Estimates, from a fitted model

Columns: ML-estimated band gap [eV]; ML-estimated elastic modulus [GPa]
K4CaBr6, 6.42, 21
Hg3Bi2(SBr4)2 (C2/m), 2.75, 24
TaAsO4 (P42/mnm), 3.58, 120
AgAlSnS4, 2.32, 50
Ba2Ho0.92Er0.08TaO6, 4.50, 220
Ba2MgN2, 1.22, 57
Pb3MnP1.4V0.6O9, 2.42, 78
RbNi2S6, 1.14, 54
BaHgSnSe4, 2.21, 38
Si0.25Ti0.75O2, 3.35, 200
La0.98Sm0.02TlGeSe4, 1.88, 38
Ga5Sn(PbS3)4, 2.21, 49
Sr0.94Ba0.06Se, 3.83, 70
Rb5PrAs3, 0.89, 22
RbNaSe, 2.70, 28
Nd1.98Ag0.02Te3, 1.00, 69